Estimates, from a fitted model

Columns: ML-estimated T_m [K]; ML-estimated Debye temperature θ_D [K]
Nd2Ir2S7, 1700, 313
Ca0.41Sr0.59F2, 1600, 410
HfBrSb, 1300, 168
ErCd2, 1400, 217
Co3Ge, 1400, 391
Mg3Y, 1100, 363
CaCu4Pd, 1300, 325
orthorhombic SmCuTeSe (Pbca), 1500, 224
Cl3In, 680, 166
Ta2AgBr11, 590, 113
Sr3SnI2, 1400, 176
monoclinic Eu6Br13 (C2/c), 1100, 163
InTl3, 530, 82.5
GaCuPt, 1200, 282
Pd0.99Ni0.01, 1800, 276
ScPt2, 2100, 294
AlCl6Br, 260, 149
Ca2Cu8Ge5, 1100, 316
FeBe5, 1700, 938
K3ScI6, 850, 125
Gd3Al2, 1400, 239
Rh5B2, 1600, 378
cubic Cl3Bi2Se2 (I2_13), 710, 152
Y2Cd17, 930, 224
Ag2FeSnSe4, 980, 179
cubic CaAu3 (Pm-3m), 1400, 180
ZrCe2, 1100, 163
Ti15O7, 2300, 616
TaIF8, 450, 173
Ni0.7905Fe0.1395S, 1300, 384
CeSn, 1800, 210
TlSe2, 680, 137